# Output of a DFT surrogate for known or invented materials (not simulated directly)

compound	space group	theory	mean sound speed [km/s]
Ni4Al3Si	P4/mmm	ML-r²SCAN	4.02
Sr3CaSi4Ni4	P31m	ML-r2SCAN+rVV10	2.99
Ag2OF2	C2/m	ML-r²SCAN	1.177
Ti3Ni2Pd	P4/mmm	ML-r²SCAN	3.08
LiLaMnGe6S	R3m	ML-r2SCAN+U	3.05
Mg3PdP2Ga3	P-62m	ML-r²SCAN	3.19
CdAl2SeS3	P1	ML-r²SCAN	2.85
Hf8BeInIr8Pd3	Cm	ML-r²SCAN	2.39
Ag2SnTe2S	Cc	ML-r2SCAN+rVV10	1.60
Zr6Ga4Co16Ge3Au7	Fm-3m	ML-r²SCAN	2.92
Y2Pd3GaSi4	P-4m2	ML-r²SCAN	2.90
Sc3Rh5	Cmmm	ML-r²SCAN	3.01
La2MgRh9	P4/mmm	ML-r²SCAN	2.64
SrFeCu2Bi2Se6	P-1	ML-r²SCAN	1.93
Cu3Ga2Sn4	C2/m	ML-r²SCAN	2.06
Ir2ZnB	P63/mmc	ML-r²SCAN	2.83